{"compound": "triclinic O8S2SnSr", "space_group": "P-1, no. 2", "method": "ML-r²SCAN+U and HSE06", "static ε_r": 18.8}